formula; symmetry; theory; bulk modulus [GPa]
tetragonal Ti₄NiSi; P4/mcc; ML-r²SCAN; 144
NbCo5Ti4; P4/mmm; ML-r²SCAN; 171
orthorhombic Ba₂CdBeTe₄; Pmn2₁; ML-r2SCAN+rVV10; 34.0
K3Li9Cu4S32; Imm2; ML-PBEsol; 24.4